Values estimated by a neural network for known or invented materials (not calculations).

With ML-r2SCAN+rVV10, we obtain for F-43m ZrCoBi(110) on Cmc21 MoP2(010) (remark: this method failed a lab check) an ideal work of separation of 2.29 J m⁻².

With ML-r²SCAN, we obtain for CuIn12La2MgSr6 [P-3m1] a plasma frequency ωp of 2.72 eV.

Calculations on the (110) surface of AgPtSe2 (silver platinum selenide) [I41/amd] with ML-r2SCAN+rVV10 yield an E_vac − EF of 5.24 eV.

With ML-r2SCAN+U, we obtain for O24PtRh3Sc8Ti4 [P-1] a conduction-band effective mass of 6.3 m_0.

Calculations on non-crystalline SnWInOx (Sn:W:In = 71:21:8) with ML-r2SCAN+rVV10 (remark: a learned potential made the glass) yield a density ρ of 6.59 g/cm3.

Calculations on the (100) surface of Sr3AlAs3 (strontium aluminum arsenide) [Cmce] (from the bulk band edges) with ML-r2SCAN+rVV10 yield a valence band maximum below the vacuum level of 3.57 eV.

Calculations on P63/mmc Ti3Al(10-10) on Fm-3m Na2S(111) with ML-r2SCAN+rVV10 with HSE06 band edges (remark: this method failed a lab check) yield a Schottky barrier height for electrons of 0.15 eV.

With ML-HSE06 + spin-orbit coupling, we obtain for Si0.625Ge0.34375Sn0.03125/Si0.875Ge0.125 on Si(001) (remark: this method failed a lab check) a valence band step from Si0.875Ge0.125 to Si0.625Ge0.34375Sn0.03125 of 0.35 eV.

With ML-r2SCAN with HSE06's shift, we obtain for non-crystalline Ge–Si–Te–Se (6 at.% Ge, 26 at.% Si, 20 at.% Te and 48 at.% Se) (remark: a learned potential made the glass; this method failed a lab check) a predicted Tauc gap energy ET of 1.55 eV.

Calculations on the Ca-Au-Ga compound Ca6AuGa5 [Cmmm] with ML-r²SCAN yield a bulk elastic modulus of 43.4 GPa.

Calculations on Li2SnP6O18 [R3] with ML-PBE0 (remark: without LO-TO splitting) yield a highest phonon wavenumber at q = 0 (without LO–TO splitting) of 1370 cm^-1.

With ML-r²SCAN, we obtain for non-crystalline Si-Al-O-N (cation ratio Si:Al = 50:50, N/(N+O) = 0.1) (remark: a learned potential made the glass) a formation energy of -2.78 eV per atom.

Calculations on Zr5Ge3(10-10) [P63/mcm] on a Ta2O5(110) [C2/c] substrate with ML-r2SCAN+rVV10 (remark: this method failed a lab check) yield an ideal work of separation of 2.57 J m⁻².

Calculations on BCaPt2Sn2 [Cm] with ML-r²SCAN yield a predicted bandgap energy of 0.00 eV.

Calculations on Ag6Ge2O9Si [Aem2] with ML-r²SCAN yield a formation energy per atom of -1.15 eV per atom.

With ML-r2SCAN with HSE06 band edges, we obtain for TaMoN in contact with CdTe(001) (remark: this method failed a lab check) a Schottky barrier height for electrons of 0.38 eV.

With ML-r2SCAN with HSE06 band edges, we obtain for TiAl3 in contact with Si(100), with Ge segregation (remark: this method failed a lab check) a Schottky barrier height for electrons of 0.33 eV.

With ML-r²SCAN, we obtain for the a-SiO2/a-HfO2 interface with P–Zr oxide interlayer (cation ratio 50:50) (remark: a learned potential made the glass; this method failed a lab check; the HfO2 is largely crystalline) a Vt shift of -0.293 V.

Calculations on non-crystalline Ag–Te–Se (9 at.% Ag, 29 at.% Te and 62 at.% Se) with ML-r2SCAN+rVV10 (remark: a learned potential made the glass) yield a formation energy of 0.09 eV per atom.

Calculations on ScCuVSe3 (scandium copper vanadium selenide) [P42/mnm] (temperature: 300) with ML-r2SCAN+rVV10 yield an isotope-pure κph at T = 300 K, averaged over directions (BTE, r2SCAN) of 3.09 W/m-K.

Calculations on the Sc-Ti-Cu-Pt compound Sc8Ti6Cu9Pt13 [I4mm] with ML-r²SCAN yield a bulk elastic modulus of 161 GPa.

Calculations on ScGa2 in contact with CdS(0001) with ML-r²SCAN yield an interfacial energy per unit area (γ_int) of -0.61 J m⁻².

Calculations on the Si_Nb defect in Ti3Nb2SnO13 (titanium niobium tin oxide) [Pa-3] with ML-HSE (remark: further charges may be stable) yield an E(+/0) - E_VBM of 0.87 eV.

Calculations on the Co-Ni-Al compound Co12Ni6Al [Im-3] with ML-r²SCAN yield a formation energy per atom of -0.01 eV per atom.